Calculated results with some random noise added

h-BN in P63/mmc, C_N-V_B complex
functional: approximate HSE06
remark: C_N–v_B(-3) may not be converged; C_N–v_B can rearrange into a lower defect; v_B can rearrange into a lower defect
charge-conserving binding energy for C_N(-1) + v_B(-2) → C_N–v_B(-3): -0.58 eV

β-Si3N4, nearest-neighbour pair of a single Mg atom replacing Si and substitutional B on the Si site
functional: approximate HSE06
remark: the host may rearrange around B_Si–Mg_Si(+1)
energy released by the reaction B_Si(0) + Mg_Si(0) + h⁺ → B_Si–Mg_Si(+1): 0.96 eV

wurtzite ZnO in P63mc, F on the O sublattice paired with the Li-on-Zn substitution at nearest-neighbour distance
functional: approximate HSE06
remark: a level of Li_Zn(0) may be missing; Li_Zn probably holds its hole too weakly here
Fermi-level-dependent binding energy at the valence band's top: 0.75 eV

α-quartz SiO2, nearest-neighbour pair of an extra H atom between lattice sites and the F interstitial
functional: approximate HSE06
remark: F_i can rearrange into a lower defect
binding energy (attraction positive) for F_i(0) + H_i(+1) → F_i–H_i(+1): 0.6 eV